Estimates for ideal, clean interfaces

- HfTe2 (0001)/CoPt (101) junction: ML-predicted r2SCAN+rVV10 separation work 0.98 J/m²
- LaS (100)/TbHg (100) junction: ML-predicted r2SCAN+rVV10 separation work 1.58 J/m²
- Er (10-10)/TiAl (001) junction: ML-predicted r2SCAN+rVV10 separation work 3.14 J/m²
- Sn (110)/TiGe2 (010) junction: ML-predicted r2SCAN+rVV10 separation work 1.52 J/m²
- Pt3Te4 (0001)/Nb3Au (100) junction: ML-predicted r2SCAN+rVV10 separation work 2.23 J/m²
- Ba (110) coating on anti-CdI2-type Ta2C (01−12): ML-predicted r2SCAN+rVV10 (remark: this method has passed no lab check, and failed one on pairs that react) ideal work of separation (W_sep) 1.76 J/m²
- ScB12 (111)/Mg4Nb2O9 (0001) junction: ML-predicted r2SCAN+rVV10 (remark: this method failed a lab check: work of separation) separation work 1.28 J/m²
- NdTe (100)/ZnCl2 (110) junction: ML-predicted r2SCAN+rVV10 (remark: this method failed a lab check: work of separation) separation work 0.77 J/m²
- TmIn3 (100)/OsAl2 (001) junction: ML-predicted r2SCAN+rVV10 (remark: this method failed a lab check: work of separation) separation work 2.56 J/m²
- TaB (010)/AgAlTe2 (101) junction: ML-predicted r2SCAN+rVV10 (remark: this method failed a lab check: work of separation) separation work 2.61 J/m²
- P42/mnm Bi2MgO6(100) on R-3m CuAlO2(11-20): ML-predicted r2SCAN+rVV10 separation work 1.68 J/m²
- HfTe5 (010)/In4Sn3O12 (001) junction: ML-predicted r2SCAN+rVV10 (remark: this method failed a lab check: work of separation) separation work 0.32 J/m²
- Cu3Ge (100)/Na2PtO2 (001) junction: ML-predicted r2SCAN+rVV10 (remark: this method failed a lab check: work of separation) separation work 0.67 J/m²
- NbC (100)/cubic ZrO2 (111) junction: ML-predicted r2SCAN+rVV10 (remark: this method failed a lab check: work of separation) separation work 1.24 J/m²
- Na (110) coating on zircon-type ZrSiO4 (100): ML-predicted r2SCAN+rVV10 (remark: this method failed a lab check: a work of adhesion's change between two substrates) ideal work of separation (W_sep) 0.72 J/m²
- Pt3Ge2 (100)/Mo3Ge (110) junction: ML-predicted r2SCAN+rVV10 separation work 4.15 J/m²
- Tl (0001) coating on Sc-terminated aluminium diboride-type ScB2 (0001): ML-predicted r2SCAN+rVV10 (remark: this method has passed no lab check, and failed one on pairs that react) ideal work of separation (W_sep) 1.85 J/m²
- Li3P (10-10)/Bi2Se3 (0001) junction: ML-predicted r2SCAN+rVV10 separation work 0.38 J/m²
- MoGe2 (100)/Zr2InN (0001) junction: ML-predicted r2SCAN+rVV10 separation work 4.05 J/m²
- Li (100)/Ba2MgWO6 (100) junction: ML-predicted r2SCAN+rVV10 (remark: this method failed a lab check: work of separation) separation work 1.49 J/m²
- Ir (100)/rhombohedral InSe (0001) junction: ML-predicted r2SCAN+rVV10 (remark: this method failed a lab check: work of separation) separation work 1.47 J/m²
- Fm-3m Ag(110) on P4/mbm V3B2(201): ML-predicted r2SCAN+rVV10 separation work 2.62 J/m²
- LaZn (110)/cubic LaAlO3 (110) junction: ML-predicted r2SCAN+rVV10 (remark: this method failed a lab check: work of separation) separation work 2.19 J/m²
- Pm-3m NiAl(110) on I4/mmm ZrAl3(101): ML-predicted r2SCAN+rVV10 separation work 2.85 J/m²
- TbMg (100)/HfSi2 (010) junction: ML-predicted r2SCAN+rVV10 separation work 3.88 J/m²
- Al (100)/LaPt2 (100) junction: ML-predicted r2SCAN+rVV10 separation work 3.26 J/m²
- TiNiSn (100)/Sr2In2O5 (100) junction: ML-predicted r2SCAN+rVV10 separation work 3.66 J/m²
- P63/mmc La(0001) on Fm-3m KCl(100): ML-predicted r2SCAN+rVV10 (remark: this method failed a lab check: work of separation) separation work 0.38 J/m²
- Sc (0001) coating on anti-CdI2-type Ta2C (01−12): ML-predicted r2SCAN+rVV10 (remark: this method has passed no lab check, and failed one on pairs that react) ideal work of separation (W_sep) 3.62 J/m²
- TiAl(101) on Nb2O5(100) (B-type pentoxide structure): ML-predicted r2SCAN+rVV10 (remark: this method failed a lab check: a work of adhesion's change between two substrates) ideal work of separation (W_sep) 2.07 J/m²
- P-3m1 MgCl2(0001) on P-3m1 ThCu2P2(10-11): ML-predicted r2SCAN+rVV10 separation work 0.28 J/m²
- Yb (111)/BaS (100) junction: ML-predicted r2SCAN+rVV10 (remark: this method failed a lab check: work of separation) separation work 0.75 J/m²